Properties predicted by machine learning for known or invented materials (not simulated directly)

## junction between Al<sub>0.6875</sub>Ga<sub>0.3125</sub>P and AlP, pseudomorphic on In<sub>0.27</sub>Ga<sub>0.73</sub>As(110)
ML-HSE06 + SOC results
remark: this method failed a lab check
barrier height for electrons going from Al<sub>0.6875</sub>Ga<sub>0.3125</sub>P to AlP: -0.1 eV

## Li<sub>2</sub>FeNb<sub>2</sub>O<sub>5</sub> in R3m
ML-r2SCAN+U results
bulk modulus B<sub>0</sub>: 157 GPa